Surrogate-model predictions

When a film of SrPd5(11-21) on Ti2AlN(0001) is calculated with ML-estimated r²SCAN+rVV10, the work of separation W_sep is 4.52 J/m^2.
We ran ML-estimated r²SCAN+rVV10 on In(101) on Nb2C(01−12) (anti-CdI2 structure) (remark: this method has passed no lab check, and failed one on pairs that react) and found that its work of separation W_sep is 2.62 J/m^2.
When a film of Pt2Si(100) on FeAs2(010) is calculated with ML-estimated r²SCAN+rVV10 (remark: this method failed a lab check: work of separation), the work of separation W_sep is 1.79 J/m^2.
When I4/mmm Gd2BiO2(001) on Pnma Ni2Si(001) is calculated with ML-estimated r²SCAN+rVV10, the work of separation W_sep is 2.83 J/m^2.
When P63/mmc Ti(10-10) on I41/amd WB(001) is calculated with ML-estimated r²SCAN+rVV10, the work of separation W_sep is 5.22 J/m^2.
We ran ML-estimated r²SCAN+rVV10 on a film of VH2(111) on KBr(110) (remark: this method failed a lab check: work of separation) and found that its work of separation W_sep is 0.25 J/m^2.
We ran ML-estimated r²SCAN+rVV10 on a film of ZrH2(112) on VNi3(112) and found that its work of separation W_sep is 3.35 J/m^2.
We ran ML-estimated r²SCAN+rVV10 on a film of CoGa(110) on LuMg(110) and found that its work of separation W_sep is 2.94 J/m^2.
We ran ML-estimated r²SCAN+rVV10 on a film of Fe(110) on PdSi(111) and found that its work of separation W_sep is 4.15 J/m^2.
We ran ML-estimated r²SCAN+rVV10 on a film of CaAg(010) on FeF2(110) (remark: this method failed a lab check: work of separation) and found that its work of separation W_sep is 2.19 J/m^2.
We ran ML-estimated r²SCAN+rVV10 on P4/mbm Mo3B2(100) on Fm-3m HoTe(100) and found that its work of separation W_sep is 2.61 J/m^2.
We ran ML-estimated r²SCAN+rVV10 on Sb(0001) on a TiSi2(111) (C49 structure) substrate (remark: this method has passed no lab check, and failed one on pairs that react) and found that its work of separation W_sep is 0.78 J/m^2.
When Pm-3m TmIn3(111) on R-3m RbLaO2(0001) is calculated with ML-estimated r²SCAN+rVV10 (remark: this method failed a lab check: work of separation), the work of separation W_sep is 0.33 J/m^2.
When a film of CaAg(010) on GdVO4(110) is calculated with ML-estimated r²SCAN+rVV10 (remark: this method failed a lab check: work of separation), the work of separation W_sep is 1.4 J/m^2.
We ran ML-estimated r²SCAN+rVV10 on a film of ScRh3(100) on hexagonal Co(10-10) and found that its work of separation W_sep is 3.97 J/m^2.
When I4/mcm Nb5Si3(110) on P42/mnm MoO2(100) is calculated with ML-estimated r²SCAN+rVV10, the work of separation W_sep is 2.71 J/m^2.